Provenance: each value below was estimated by a machine-learned model emulating the named method, and none was calculated or measured. Some random noise has been added.

We report the ML-r²SCAN segregation energy (negative when the best interface site is more stable than a site inside the semiconductor) for the Cl_i defect where WGe2 meets Si (111) (remark: an idealized interface) as about -3.6 eV.
Here the bulk-to-interface segregation energy for boron on a host lattice site at the Er (hcp)/Si (111) interface (remark: an idealized interface) is given by ML-r²SCAN as -1.04 eV.
Estimated interstitial trapping energy (energy before capture minus energy after, neutral charge states throughout) for the defect in diamond cubic elemental silicon (Fd-3m, cubic) made by adding scandium at an interstitial site to a monovacancy with one Mg substituted in its first shell (ML-HSE): 3.4 eV.
For the best-site segregation energy (interface minus semiconductor interior) for hydrogen at an interstitial site at the interface of SiGe (001) with an overlayer of Ta5Si3 (relaxed from COD 1528331) (remark: an idealized interface), the ML-r²SCAN value is -1.2 eV.
According to ML-r2SCAN+rVV10, the work of adhesion (energy per area to part the interface into relaxed surfaces, leaving the impurity where the energy is lower) for the Re (0001)/YVO4 (100) interface after the addition of zirconium at 1/2 monolayer coverage (remark: this method failed a lab check: a work of adhesion's change between two substrates) equals about 2.3 J m⁻².
Within ML-r²SCAN, the interfacial segregation energy for a single nitrogen atom replacing Si at the junction of Hf and Si (001) (remark: an idealized interface) comes to -3.4 eV.
Note that the ML-r²SCAN segregation energy (energy change on moving the dopant from inside the semiconductor to its most stable interface site) for beryllium on the Si sublattice at the interface between HfIr3 and Si (111) (remark: an idealized interface) is -2.2 eV.
The short answer is that the ML-r²SCAN interface segregation energy (referenced to the dopant inside the semiconductor, negative if the best interface site attracts it) for one boron atom in an interstitial position at the alpha-FeSi2/SiGe (001) interface (remark: an idealized interface) is about -3.30 eV.
Checked the ML-r²SCAN segregation energy (minimum dopant energy over interface sites minus its energy within the semiconductor) for a single vanadium interstitial at the plane of contact between Pb and SiGe (110) (remark: an idealized interface) and got -0.70 eV.
According to ML-r²SCAN, the work of separation (relaxed separated slabs minus the joined interface, per unit area, with the impurity on its preferred side) for W (110)/TiN (001) with 2.8e14 atoms/cm² of sulfur between film and substrate (remark: not checked against measurements) equals 0.4 J m⁻².
Method: ML-r2SCAN+rVV10; property: relaxed film-substrate work of separation; structure: Ga (010) on NiSi2 (110) with 3.9e14 atoms/cm² of fluorine trapped beneath the film (remark: this method has passed no lab check, and failed one on pairs that react); value: 1.58 J m⁻².
In the ML-HSE description of Sc on Zn's site next to interstitial Pd in wurtzite ZnO (P63mc), the binding energy (positive if they attract) (between neutral defects) is 0.77 eV.
